compound & symmetry & functional & plasma frequency [eV] \\
\hline
Ta2TeS3 & P-6m2 & ML-r2SCAN+rVV10 & 2.03 \\